Predictions of a model fitted to DFT for materials that may not exist.

When Mg₁₂Zn₆Fe₂Pd₃Pt₁₆ [Immm, No. 71] is calculated with ML-r2SCAN, the states at Fermi level with spin-orbit coupling is 0.288 per eV per atom.
We ran ML-r2SCAN on NaLiAu4 [F-43m] and found that its states at Fermi level with spin-orbit coupling is 0.286 per eV per atom.